# Output of a DFT surrogate for possibly hypothetical materials

| compound | space group | case | functional | remark | result |
|---|---|---|---|---|---|
| CaAl4O7 | C2/c | interstitial H, in the growth that favours it most | ML-r2SCAN with HSE06 band edges | further charges may be stable | defect formation enthalpy with the Fermi energy at midgap 1.2 eV |
| Cs2SrU2S7 | I4/mmm | Mn on U's site | an ML model of the study of a defect (r2SCAN, against HSE06's band edges) | further charges may be stable | defect formation energy (DFE) with E_F at the center of the band gap, under defect-favoring growth conditions 1.1 eV |
| InSb | F-43m | interstitial Al | an ML model of the study of a defect (r2SCAN, against HSE06's band edges) | further charges may be stable | defect formation energy (DFE) with E_F at the center of the band gap, under defect-favoring growth conditions 1.6 eV |
| Ag3Cu3As2S8 | P1 | F in an interstitial position (F(i)) | an ML model of the study of a defect (r2SCAN, against HSE06's band edges) | further charges may be stable | defect formation energy (DFE) with E_F at the center of the band gap, under defect-favoring growth conditions 1.0 eV |